{"compound": "crystalline Zr3WC4/amorphous HfSiO4 gate stack, with 4.5 O/nm² at the interface", "method": "ML-DFT (r2SCAN)", "remark": "a learned potential made the glass", "unrelaxed work of separation [J/m²]": 1.94}
{"compound": "crystalline Pt3Nb/amorphous HfO2 gate stack, with 4.5 O/nm² at the interface", "method": "ML-DFT (r2SCAN)", "remark": "a learned potential made the glass", "unrelaxed work of separation [J/m²]": 3.51}
{"compound": "NbPd/amorphous HfO2 gate stack", "method": "ML-DFT (r2SCAN)", "remark": "a learned potential made the glass", "unrelaxed work of separation [J/m²]": 2.24}
{"compound": "AlRe/amorphous HfSiO4 gate stack", "method": "ML-DFT (r2SCAN)", "remark": "a learned potential made the glass", "unrelaxed work of separation [J/m²]": 1.30}